Neural-network predictions for materials that may not exist

| Formula | Space group | System | Functional | Remark | Result |
|---|---|---|---|---|---|
| Mn₂Rh₄ZnAl | #123 | - | ML-DFT (r2SCAN) | - | bare plasma frequency ωpl 3.76 eV |
| largely disordered W₃Ba on top of Al₂O₃ | - | - | ML-DFT (r2SCAN) | a learned potential made the glass | unrelaxed work of adhesion 2.76 J/m2 |
| amorphous InGePSe (atomic ratio In:Ge:P:Se = 13:31:15:41) | - | - | ML-r²SCAN with HSE06's shift | a learned potential made the glass; this method failed a lab check | predicted band gap energy by the Tauc method 0.78 eV |
| Si2TeO7 | Pa-3 | (110) surface | ML-DFT (r2SCAN) | - | ionization potential (IP) 8.22 eV |